Estimates for ideal, clean interfaces

According to ML-predicted r2SCAN+rVV10, P42/mnm MoO2(001) on P4/nmm Ba2OTe(001) (remark: this method failed a lab check: work of separation) has a work of separation (WoS) of 1.2 J m⁻². According to ML-predicted r2SCAN+rVV10, the TmIn3(100)/TiGe2(111) interface has a work of separation (WoS) of 1.9 J m⁻². According to ML-predicted r2SCAN+rVV10, the Bi2Te2Se(0001)/hexagonal CdS(0001)B interface has a work of separation (WoS) of 0.4 J m⁻². According to ML-predicted r2SCAN+rVV10, the ThN(100)/TiSi2(111) [Fddd] interface has a work of separation (WoS) of 2.1 J m⁻². At the ML-predicted r2SCAN+rVV10 level, the Hf2S(10-12)/ZrSe2(0001) interface (remark: this method failed a lab check: work of separation) shows a work of separation (WoS) of 2 J m⁻². At the ML-predicted r2SCAN+rVV10 level, the WSi2(101)/TaMoN(001) interface shows a work of separation (WoS) of 1.8 J m⁻². According to ML-predicted r2SCAN+rVV10, R-3 TiNb3O6(10-11) on Cmcm Gd3NbO7(100) has a work of separation (WoS) of 2.4 J m⁻². According to ML-predicted r2SCAN+rVV10, the CoGa(110)/PbS(111) interface (remark: this method failed a lab check: work of separation) has a work of separation (WoS) of 0.8 J m⁻². According to ML-predicted r2SCAN+rVV10, the hexagonal Co(0001)/SiGe(110) interface (remark: this method failed a lab check: work of separation) has a work of separation (WoS) of 3.1 J m⁻². At the ML-predicted r2SCAN+rVV10 level, the Pd7Se4(110)/Ti2InN(0001) interface shows a work of separation (WoS) of 4.3 J m⁻². At the ML-predicted r2SCAN+rVV10 level, Cmce Ga(111) on Fm-3m HfN(100) shows a work of separation (WoS) of 1.8 J m⁻². At the ML-predicted r2SCAN+rVV10 level, the Li(110)/HfB12(111) interface shows a work of separation (WoS) of 3.6 J m⁻². According to ML-predicted r2SCAN+rVV10, the hexagonal CdS(10-10)/PbTe(100) interface has a work of separation (WoS) of 0.4 J m⁻². At the ML-predicted r2SCAN+rVV10 level, Fe(110) deposited on rock salt-structured NaF(001) (remark: this method failed a lab check: a work of adhesion's change between two substrates) shows an interfacial cleavage energy of 0.5 J m⁻². According to ML-predicted r2SCAN+rVV10, Pd(001) deposited on Si-terminated A15-structured Mo3Si(110) (remark: this method has passed no lab check, and failed one on pairs that react) has an interfacial cleavage energy of 4.3 J m⁻². At the ML-predicted r2SCAN+rVV10 level, the SrCl2(110)/KTbS2(10-14) interface shows a work of separation (WoS) of 0.5 J m⁻².